Neural-network predictions:

compound, space group, system, method, result
CrTa6C3S6(010), Pmm2, -, ML-r²SCAN, adsorption energy of CO by r2SCAN -1.11 eV
Sr2FeTaO6(11-1), P21/c, -, ML-r²SCAN, adsorption energy of H by r2SCAN -0.17 eV
Pd5Ga(20-1), C2/m, -, an ML model of the study of adsorption in HSE06 (starting from r²SCAN's structures), adsorption energy of H by HSE06 -0.64 eV
FeRh2Cd(112), P4/mmm, -, an ML model of the study of adsorption in HSE06+D4 (starting from r²SCAN's structures), adsorption energy of S by HSE06+D4 -2.22 eV
HgGaAsTe(11-20), R3m, -, ML-RPBE, adsorption energy of N by RPBE 1.61 eV
yttria (Y2O3), P-3m1, (0001)-oriented surface, ML-RPBE, adsorption energy of Cl by RPBE 0.90 eV
AcAl2Ag6Cl12OF(-121), P-1, -, ML-r²SCAN, adsorption energy of H by r2SCAN 0.57 eV
FeRuP2(211), Pmc21, -, ML-r²SCAN, adsorption energy of O by r2SCAN -0.26 eV
CoNi2Cu4(0001), R-3m, -, ML-RPBE, adsorption energy of H by RPBE -0.13 eV
Fe2TiGa(110), Fm-3m, -, ML-r²SCAN, adsorption energy of NH3 by r2SCAN -1.12 eV
GaTe10As3Pt4(31-1), C2/m, -, ML-RPBE, adsorption energy of N by RPBE 1.60 eV
Fe8As(110), I4/mmm, -, ML-RPBE, adsorption energy of C by RPBE 1.24 eV
PdSnTe4(100), P2/m, -, ML-r²SCAN, adsorption energy of O by r2SCAN 1.62 eV
Sm4NiCu2O12(02-1), P-1, -, an ML model of the study of adsorption in HSE06 (starting from r²SCAN's structures), adsorption energy of F by HSE06 0.75 eV
Eu3SiTe(100), Pm-3m, -, ML-RPBE, adsorption energy of H by RPBE -0.47 eV
URh3Sb(001), I4mm, -, an ML model of the study of adsorption in HSE06+D4 (starting from r²SCAN's structures), adsorption energy of H by HSE06+D4 -0.67 eV
Mn2P2S7, C2, (041) surface, an ML model of the study of adsorption in HSE06+D4 (starting from r²SCAN's structures), adsorption energy of S by HSE06+D4 0.64 eV
Ca2Ni2Bi(010), Cmmm, -, ML-RPBE, adsorption energy of H by RPBE -0.53 eV
cesium orthotitanate (Cs4TiO4), Ccc2, (110)-oriented surface, an ML model of the study of adsorption in HSE06 (starting from r²SCAN's structures), adsorption energy of H2O by HSE06 -0.78 eV
chalcopyrite copper aluminum telluride(110), -, -, an ML model of the study of adsorption in HSE06+D4 (starting from r²SCAN's structures), adsorption energy of CO by HSE06+D4 -0.73 eV
Cu2HgSnTeS3(010), Cm, -, ML-RPBE, adsorption energy of H by RPBE 0.34 eV
Ni3Fe4(PO4)6, P-1, (001) surface, ML-RPBE, adsorption energy of CO by RPBE -0.36 eV
In3Fe6Si10Ir5(101), Pc, -, an ML model of the study of adsorption in HSE06 (starting from r²SCAN's structures), adsorption energy of H by HSE06 -0.67 eV
MgZn2S3, Cmc21, (100) surface, ML-r²SCAN, adsorption energy of CO by r2SCAN -0.41 eV